Q: What does ML-HSE06 with spin–orbit coupling give for In0.1875Ga0.8125As0.25Sb0.75/InAs0.8125P0.1875 on InSb(001) (remark: this method failed a lab check)?
A: The VBO (In0.1875Ga0.8125As0.25Sb0.75 relative to InAs0.8125P0.1875) is 0.41 eV.

Task: estimate the ML-HSE06 with spin–orbit coupling result for the Ga0.25In0.75As/GaSb0.9375As0.0625 heterojunction (substrate: GaSb(001)) (remark: this method failed a lab check).
Answer: VBO (In0.75Ga0.25As relative to GaAs0.0625Sb0.9375) -0.45 eV

Task: estimate the ML-HSE06 with spin–orbit coupling result for GaAs0.3125Sb0.6875/In0.375Al0.3125Ga0.3125As0.875Sb0.125 on In0.125Ga0.875As(001) (remark: this method failed a lab check).
Answer: VBO (GaAs0.3125Sb0.6875 relative to In0.375Al0.3125Ga0.3125As0.875Sb0.125) 0.65 eV

Q: What does ML-HSE06 with spin–orbit coupling give for the Pd0.1875Ta0.8125/Ge0.4375Si0.5625 heterojunction (substrate: Ge(110)) (remark: this method failed a lab check)?
A: The VBO (Ta0.8125Pd0.1875 relative to Si0.5625Ge0.4375) is -0.21 eV.

Task: estimate the ML-HSE06 with spin–orbit coupling result for Si0.125Ge0.875/Si0.875Ge0.125 on GaAs(110) (remark: this method failed a lab check).
Answer: VBO (Si0.125Ge0.875 relative to Si0.875Ge0.125) 0.44 eV

Task: estimate the ML-HSE06 with spin–orbit coupling result for the In0.8125Ga0.1875As0.875Sb0.125/Ga0.6875Al0.3125Sb heterojunction (substrate: InP(001)) (remark: this method failed a lab check).
Answer: VBO (In0.8125Ga0.1875As0.875Sb0.125 relative to Al0.3125Ga0.6875Sb) -0.45 eV

Q: What does ML-HSE06 with spin–orbit coupling give for AlN/Al0.5In0.5N on ZnO(0001) (remark: this method failed a lab check)?
A: The VBO (AlN relative to Al0.5In0.5N) is -0.50 eV.

Q: What does ML-HSE06 with spin–orbit coupling give for the Ga0.4375In0.5625As/AlP heterojunction (substrate: InAs0.5P0.5(001)) (remark: this method failed a lab check)?
A: The VBO (In0.5625Ga0.4375As relative to AlP) is 0.54 eV.

Q: What does ML-HSE06 with spin–orbit coupling give for the Al0.625In0.375P/GaP heterojunction (substrate: GaAs0.3125P0.6875(110)) (remark: this method failed a lab check)?
A: The VBO (In0.375Al0.625P relative to GaP) is -0.21 eV.

Q: What does ML-HSE06 with spin–orbit coupling give for the As0.03125In0.96875/ZnSe heterojunction (substrate: Si0.8125Ge0.1875(001)) (remark: this method failed a lab check)?
A: The VBO (In0.96875As0.03125 relative to ZnSe) is 1.35 eV.

Q: What does ML-HSE06 with spin–orbit coupling give for In0.125Ga0.875As/AlAs0.125Sb0.875 on GaAs(001) (remark: this method failed a lab check)?
A: The VBO (In0.125Ga0.875As relative to AlAs0.125Sb0.875) is -0.57 eV.

Task: estimate the ML-HSE06 with spin–orbit coupling result for MgS0.75Te0.25/Cd0.875Mg0.125S0.3125Se0.6875 on GaAs(110) (remark: this method failed a lab check).
Answer: VBO (MgS0.75Te0.25 relative to Cd0.875Mg0.125S0.3125Se0.6875) -0.14 eV